Machine-learning estimates, not calculations

We ran ML-predicted HSE06 on the first-neighbour pair formed by the Al-on-Hf substitution and the N interstitial in monoclinic HfO2 and found that its fixed-charge binding energy (q = +1) is 1.98 eV.